Machine-learning estimates for possibly hypothetical materials.

## SrCr2O7 [P4_2/nmc, No. 137]
ML-r2SCAN+U shifted to the HSE06 gap results
ideal solar conversion efficiency of a 0.5 micron thick PV cell without phonon-assisted absorption: 0 %